Learned estimates of DFT results for materials that may not exist (not calculations)

1. Pt(110) contact to PbF2(111), fit 3: ML-r2SCAN+rVV10 with HSE06 band edges (remark: this method failed a lab check) n-SBH 2.85 eV
2. Al(110) contact to Na2Te(111), fit 2: ML-r2SCAN+rVV10 with HSE06 band edges (remark: this method failed a lab check) n-SBH 0.91 eV
3. Pm-3m RuAl(100) on P63/mmc MoTe2(0001): ML-r2SCAN+rVV10 with HSE06 band edges (remark: this method failed a lab check) n-SBH 0.42 eV
4. AuZn(110) contact to BAs(110): ML-r2SCAN+rVV10 with HSE06 band edges (remark: this method failed a lab check) n-SBH 1.46 eV
5. P-6m2 WC(10-10) on P-3m1 Ho2O3(0001): ML-r2SCAN+rVV10 with HSE06 band edges (remark: this method failed a lab check; 4f levels left out) n-SBH 2.98 eV
6. B13C2(01-12) contact to cubic TiO2(111): ML-r2SCAN+rVV10 with HSE06 band edges (remark: this method failed a lab check) n-SBH 0.51 eV
7. PrMg(100) contact to Sr2GeSe4(100), fit 4: ML-r2SCAN+rVV10 with HSE06 band edges (remark: this method failed a lab check; 4f levels left out) n-SBH 0.37 eV
8. Fm-3m Pb(100) on I-42d AgInTe2(110): ML-r2SCAN+rVV10 with HSE06 band edges (remark: this method failed a lab check) n-SBH 0.22 eV
9. NbB(010) contact to GeAsSe(001): ML-r2SCAN+rVV10 with HSE06 band edges (remark: this method failed a lab check) n-SBH 1.23 eV
10. Ag(111) contact to LiCoO2(10-14): ML-r2SCAN+rVV10 with HSE06 band edges (remark: this method failed a lab check) n-SBH 1.78 eV
11. Pbam Y4C5(010) on Pm-3m TlCl(100): ML-r2SCAN+rVV10 with HSE06 band edges (remark: this method failed a lab check) n-SBH 0.01 eV
12. LaCd(110) contact to MgTe(10-10): ML-r2SCAN+rVV10 with HSE06 band edges (remark: this method failed a lab check) n-SBH 0.99 eV
13. hexagonal C(0001) contact to GaSb(100): ML-r2SCAN+rVV10 with HSE06 band edges (remark: this method failed a lab check) n-SBH 0.70 eV
14. MgB2(10-10) contact to YF3(010): ML-r2SCAN+rVV10 with HSE06 band edges (remark: this method failed a lab check) n-SBH 3.14 eV
15. V2AlC(10-10) contact to cubic ZnS(100): ML-r2SCAN+rVV10 with HSE06 band edges (remark: this method failed a lab check) n-SBH 1.55 eV
16. Ni3Se2(10-11) contact to Sr2Ge(001): ML-r2SCAN+rVV10 with HSE06 band edges (remark: this method failed a lab check) n-SBH 0.69 eV
17. Cmcm Nb2B3(010) on R-3c In2O3(01-12): ML-r2SCAN+rVV10 with HSE06 band edges (remark: this method failed a lab check) n-SBH -0.34 eV
18. YGe(111) contact to RbO(011): ML-r2SCAN+rVV10 with HSE06 band edges (remark: this method failed a lab check) n-SBH 2.56 eV
19. VN(100) contact to BaWO4(101): ML-r2SCAN+rVV10 with HSE06 band edges (remark: this method failed a lab check) n-SBH 1.89 eV
20. TaO2(100) contact to Sr2B2O5(001): ML-r2SCAN+rVV10 with HSE06 band edges (remark: this method failed a lab check) n-SBH 1.70 eV
21. TiAl(001) contact to SnSe(010) [Cmcm]: ML-r2SCAN+rVV10 with HSE06 band edges (remark: this method failed a lab check) n-SBH -0.12 eV
22. LaMg2(110) contact to Si(100): ML-r2SCAN+rVV10 with HSE06 band edges (remark: this method failed a lab check) n-SBH 0.36 eV
23. YH2(111) contact to GaPO4(0001): ML-r2SCAN+rVV10 with HSE06 band edges (remark: this method failed a lab check) n-SBH 1.53 eV
24. Fm-3m Ag(100) on P-3c1 Mg4Ta2O9(0001): ML-r2SCAN+rVV10 with HSE06 band edges (remark: this method failed a lab check) n-SBH 2.71 eV